## AgCuS₄ (P2₁/c)
ML-DFT-r2SCAN results
ΔH_f: -0.11 eV atom⁻¹

## Mg₂O₅Se₄Zn₅Zr (P1̄)
ML-DFT-HSE06 results
predicted bandgap energy: 2.66 eV

## amorphous B42Nb52C6 at 2.552 g/cm³
ML-DFT-r2SCAN results
remark: a learned potential made the glass
static k value: 16.7

## La₂O₁₂Sc₂Ti₃ (P1̄)
ML-DFT-HSE06 results
predicted bandgap energy: 4.41 eV

## Ba₂N₂O₂W (C2/m), paired W-on-Ba and Ba-on-W antisites, charge: 0
ML-DFT-r2SCAN results
close anti-site pair energy: 6.84 eV

## Co3Ni (Pmmn), Co migration by the vacancy mechanism, path: the easiest
ML-r²SCAN on a learned potential's paths results
migration barrier: 1.04 eV

## AgHg2AlSe4 (I-4)
ML-r²SCAN+rVV10 results
predicted bandgap energy: 0.33 eV

## NbSe₂/single-layer PtSe₂
ML-r²SCAN+rVV10 results
W_ad (unrelaxed): 0.31 J m⁻²